Ni2La3N9 (Immm) by ML-DFT-r2SCAN → plasma frequency 2.56 eV
Ga5MnSc6 (Immm) by ML-DFT-r2SCAN → plasma frequency 3.02 eV
Ca4Hf2Ta5Si4Mo5 (Cmmm) by ML-DFT-r2SCAN → plasma frequency 2.80 eV
HfB5Ga4 (P4/mmm) by ML-DFT-r2SCAN → plasma frequency 5.93 eV
Ga3PdSc3Ge2 (P-62m) by ML-DFT-r2SCAN → plasma frequency 3.31 eV
Nb3V5B3Al (P3m1) by ML-DFT-r2SCAN → plasma frequency 2.64 eV
AgPd4Sb (C2/m) by ML-DFT-r2SCAN → plasma frequency 5.49 eV
Pd2Ba3N (C2/c) by ML-DFT-r2SCAN → plasma frequency 1.70 eV
AlNi3Bi3 (P-1) by ML-DFT-r2SCAN → plasma frequency 3.65 eV
GaMg6Ge2 (Immm) by ML-DFT-r2SCAN → plasma frequency 3.55 eV
Zn4Pt3RhBa2 (P-4m2) by ML-DFT-r2SCAN → plasma frequency 3.43 eV
Ta2BaNaO6 (Fm-3m) by ML-r²SCAN, from the Fermi surface → mean plasma frequency 4.14 eV
V6SnO12 (R-3) by ML-r²SCAN+U → plasma frequency 0.65 eV
PaUY12Te5O5 (P3m1) by ML-r²SCAN+rVV10 → plasma frequency 1.46 eV
Sr2Pd3GaSn4 (P-4m2) by ML-DFT-r2SCAN → plasma frequency 4.83 eV
Cu4ZnAl4Mn13Hf2 (C2/m) by ML-DFT-r2SCAN → plasma frequency 1.71 eV
FeMn2B2 (P4/mbm) by ML-DFT-r2SCAN → plasma frequency 3.72 eV
Al3Mo4 (P2/m) by ML-DFT-r2SCAN → plasma frequency 3.69 eV
Sb3RhO7 (C2221) by ML-DFT-r2SCAN → plasma frequency 1.30 eV
NbW2Fe9 (R-3m) by ML-DFT-r2SCAN → plasma frequency 2.74 eV
Ir6Fe7Sb7 (R3) by ML-DFT-r2SCAN → plasma frequency 1.97 eV
NbPdMgSc (F-43m) by ML-DFT-r2SCAN → plasma frequency 2.75 eV
Nb2HfSrAsO9 (P3m1) by ML-DFT-r2SCAN → plasma frequency 1.52 eV
MoMn2Ti2 (Cm) by ML-DFT-r2SCAN → plasma frequency 2.46 eV